- MgO(100) (Fm-3m)/Ba5Sb4(100) (Cmce): ML-r2SCAN+rVV10 interface dipole -0.57 eV
- Ni4CrFeS8 (F-43m): ML-r2SCAN paramagnetic Curie temperature θp -88 K
- Cmce Ga(111) on P-3m1 HfS2(0001): ML-r2SCAN+rVV10 d_min (film–substrate) 2.46 Å
- PaNb2CrTc4 (Cmcm): ML-r2SCAN longitudinal sound velocity 5.44 km/s
- La6Y6CoIrAu6 (P1): ML-r2SCAN real permittivity ε′ at 633 nm -3.8
- HfNiRhFe (R-3m): ML-r2SCAN B 189 GPa
- ordered Ti0.5Zr0.5S2 (P2_1/c), at 300 K: ML-r2SCAN coherence contribution to lattice thermal conductivity in percent 13.8
- C28H26N4NiS4 (P-1), neutral Ni vacancy (VNi), Ni-rich: ML-r2SCAN+rVV10 ΔM_net 0.45 Bohr magnetons